{"formula": "BaFeZn₄", "sg": "#216", "xc": "ML-DFT (r2SCAN)", "absorption cross section per unit volume of a small sphere in water from 700 to 1350 nm [μm²/μm³]": 4.82}
{"formula": "TaCo₂Si₂", "sg": "#139", "xc": "ML-DFT (r2SCAN)", "vibrational Helmholtz energy A_vib at 100 K [meV/atom]": 49.4}
{"formula": "Ba₆Mg₇H₂₆", "sg": "#71", "xc": "ML-DFT (r2SCAN)", "mdh* [mₑ]": 2.60}
{"formula": "Ba₅GaRu₂I₁₀", "sg": "#193", "xc": "ML-r2SCAN+rVV10", "bulk modulus B [GPa]": 23}
{"formula": "NiFe₃O₈", "sg": "#8", "xc": "ML-r2SCAN+U", "κ_min [W m⁻¹ K⁻¹]": 1.67}
{"formula": "Zr₁₁CrO₂₄", "sg": "#1", "xc": "ML-r2SCAN+U and HSE06", "maximum longitudinal piezoelectric voltage coefficient g33* [mV m/N]": 24}
{"formula": "TlCuZr₃Zn₇Co₂S₁₃", "sg": "#8", "xc": "ML-DFT (r2SCAN)", "site magnetic moment (max.) [μB]": 2.07}
{"formula": "Ba₂Ni₃CuSn₄", "sg": "#115", "xc": "ML-DFT (r2SCAN)", "fraction of incident sunlight absorbed by an opaque specimen [%]": 41.8}
{"formula": "SrMgSi", "sg": "#62", "xc": "ML-DFT (r2SCAN)", "vibrational Helmholtz energy A_vib at 100 K [meV/atom]": 29.1}
{"formula": "Sr₄PbMn₂O₆S₂", "sg": "#166", "xc": "ML-DFT (r2SCAN)", "bulk modulus B [GPa]": 77}
{"formula": "La₃TbAu₂As₄", "sg": "#204", "xc": "ML-DFT (r2SCAN)", "remark": "4f moments left out", "magnetic moment per atom [μ_B/atom]": 0.000}
{"formula": "Te₅AsSi₂", "sg": "#140", "xc": "ML-DFT (r2SCAN)", "elastic constant C66 [GPa]": 20.0}
{"formula": "Ga₂Se₅", "sg": "#12", "xc": "ML-r2SCAN+rVV10 shifted to the HSE06 gap", "long-wavelength refractive index": 3.08}
{"formula": "Cu₁₈Si₅Ag₃Ge₁₀", "sg": "#201", "xc": "ML-DFT (r2SCAN)", "Im(ε) at 633 nm": 30.2}
{"formula": "CoSn₂ on top of BeTe(001)", "xc": "ML-r2SCAN with HSE06 band edges", "remark": "this method failed a lab check", "φBp [eV]": 0.58}
{"formula": "Cs₄Ba₂PaTi₂Bi₇", "sg": "#35", "xc": "ML-DFT (r2SCAN)", "r2SCAN band gap without spin-orbit coupling [eV]": 0.71}
{"formula": "SnIn2O4", "sg": "Fd-3m", "xc": "ML-DFT (r2SCAN)", "vt [km/s]": 1.73}
{"formula": "NbFe₂", "sg": "#194", "xc": "ML-DFT (r2SCAN)", "vibrational Helmholtz energy A_vib at 1000 K [meV/atom]": -340}
{"formula": "junction between GaAsSb (Sb content 87.5%) and InGaSb (In content 31.25%), strained to InAs (001)", "xc": "ML-HSE06+SOC", "estimated bandgap of the second layer [eV]": 0.369}
{"formula": "Ti₁₆V₅Ir₁₅Au₄", "sg": "#160", "xc": "ML-DFT (r2SCAN)", "longitudinal wave speed cL [km/s]": 5.10}
{"formula": "Ca₃ZnTe₂As₂O₁₄", "sg": "#1", "xc": "ML-r2SCAN shifted to the HSE06 gap", "birefringence at 589 nm": 0.111}
{"formula": "IrSc₅Al₄", "sg": "#123", "xc": "ML-DFT (r2SCAN)", "spectral reflectance R(λ) at 650 nm [%]": 59.5}
{"formula": "V₄Fe₂PdRh", "sg": "#187", "xc": "ML-DFT (r2SCAN)", "interband ε2 at 1 eV": 52.8}
{"formula": "La₂Hf₆Bi₃", "sg": "#189", "xc": "ML-DFT (r2SCAN)", "spectral reflectance R(λ) at 633 nm [%]": 49.6}